Estimates from a network trained on simulations for real and hypothetical materials

B-doped Ru at 400 K; ML-r2SCAN meta-GGA; GB segregation free energy: -1.69 eV
Hg in Co at 550 K; ML-r2SCAN meta-GGA; GB segregation free energy: -0.72 eV